## hexagonal TaB<sub>2</sub>(10-11) on cubic K<sub>2</sub>PdCl<sub>6</sub>(111)
ML-r2SCAN+rVV10 with HSE06 band edges results
remark: this method failed a lab check
n-type Schottky barrier height: 0.33 eV

## In<sub>0.6875</sub>Al<sub>0.3125</sub>As<sub>0.5</sub>P<sub>0.5</sub>/GaSb, pseudomorphic on InP(110)
ML-HSE06 + SOC results
remark: this method failed a lab check
hole barrier from In<sub>0.6875</sub>Al<sub>0.3125</sub>As<sub>0.5</sub>P<sub>0.5</sub> into GaSb: -1.23 eV

## W-V-Pt compound W<sub>6</sub>VPt (No. 139)
ML-DFT-r2SCAN results
bulk modulus K: 303 GPa

## barium lanthanum silver sulfide BaLaAgS<sub>3</sub> (No. 15), (131)-oriented surface
ML-DFT-r2SCAN results
DFT-r2SCAN NH<sub>3</sub> adsorption energy: -0.80 eV